At the ML-r2SCAN level, the (10-11) facet of Sr₂Au₁₅Ga₂ (space group R-3m) shows a work function of 4.33 eV.

According to ML-r2SCAN+U+rVV10, Ag₂TcBr₆ (space group P-1) has a hole mass of 2.54 m_e.

According to ML-HSE06, BiMnGa₂S₆ (space group P2₁/m) has a predicted band gap of 1.19 eV.

At the ML-r2SCAN+rVV10 level, the trigonal MgI₂(0001)/ScZn(110) (Pm-3m) interface (remark: this method failed a lab check) shows a work of separation of 0.36 J/m².

At the ML-r2SCAN level, the (2-1-12) facet of Lu₅SnP₂Pb (space group P312) shows a surface energy of 1.06 J/m².

At the ML-r2SCAN level, Gd₆Te₄Se₂O₃ (space group Pnnm) shows a predicted band gap of 1.21 eV.

According to ML-r2SCAN, AuSbOSe (space group P21) has an energy of formation of -0.59 eV per atom.

According to ML-HSE06, KRbS (space group Pnma) has a predicted band gap of 3.44 eV.